pretty sure the ML-estimated refractive index of Cl$_{2}$Ni$_{6}$O$_{12}$Te$_{3}$ is 2.1
Ge$_{2}$STe$_{3}$ shows an ML-estimated band gap of around 1.12 eV.
> what's the room-temperature ML-estimated enthalpy of formation of H$_{2}$NNaO$_{3}$?
-0.88 eV atom⁻¹
monoclinic Ni$_{0.8075}$Pt$_{0.0425}$V$_{2}$Se$_{4}$ (C2/m), ML-estimated Debye temperature: 298 kelvins (RT)
Co$_{0.792}$Zn$_{0.198}$O, ML-estimated high-frequency dielectric constant: 4.85 (RT)
One useful number: O$_{8}$Sr$_{2}$Te$_{3}$ has an ML-estimated formation enthalpy of -1.95 eV/atom.
> what's the room-temperature ML-estimated band-gap energy of K$_{6}$Nb$_{3}$S$_{25}$Ta?
1.8 eV
Br$_{9}$In$_{2}$K$_{3}$ (RT): ML-estimated bulk modulus B = 10.8 GPa
Short answer: ML-estimated E_g of monoclinic Li$_{2}$O$_{3}$Os (P2$_{1}$/m) is 0.43 electronvolts.
Just to confirm, the room-temperature ML-estimated phonon thermal conductivity of GeRhSe$_{3}$ is 12 W/m·K.
In what follows, the ML-estimated average atomic volume of AlEr$_{3}$PtS$_{7}$ is taken as 20.2 Å³/atom.
// LaAg13: ML-estimated Debye temperature is 196 kelvins